Calculated results with some random noise added

| formula | space group | system | method | stabilization energy of the pair in Ba_Hf(-2) + Ti_Hf(0) → Ba_Hf–Ti_Hf(-2) [eV] |
|---|---|---|---|---|
| monoclinic HfO2 | P21/c | Ba at a site normally held by Hf and Ti at a site normally held by Hf on neighbouring sites | approximate HSE06 | 0.52 |